Calculated results with some random noise added

hexagonal La2O3 (P-3m1), Ge at a site normally held by La as a nearest neighbour of interstitial O / approximate HSE06 (remark: the host may rearrange around Ge_La–O_i(-3)) / reaction energy gain for Ge_La(-1) + O_i(-2) → Ge_La–O_i(-3) 0.64 eV
bixbyite In2O3, C_O substitution paired with Mg at an In site / approximate HSE06 (remark: C_O–Mg_In(+3) has rearranged away from the named sites; the host may rearrange around C_O(+4)) / energy released by the reaction C_O(+4) + Mg_In(-1) → C_O–Mg_In(+3) 1.83 eV